Machine-learning estimates, not calculations

Tl(0001) (P6_3/mmc) grown on SnSe(100) (Pnma) was studied in surrogate r2SCAN+rVV10 (remark: this method failed a lab check: work of separation), where its ideal work of separation equals 0.57 J/m^2. Within surrogate r2SCAN+rVV10, TaP(001) (I4_1md) grown on BaNbO3(100) (Pm-3m) is found to have an ideal work of separation of 2.97 J/m^2. Within surrogate r2SCAN+rVV10, Fm-3m Be2C(111) on Fm-3m ZrO2(111) is found to have an ideal work of separation of 0.94 J/m^2. LiGa(111) (Fd-3m) grown on Ti(10-10) (P6_3/mmc) was studied in surrogate r2SCAN+rVV10, where its ideal work of separation equals 2.26 J/m^2.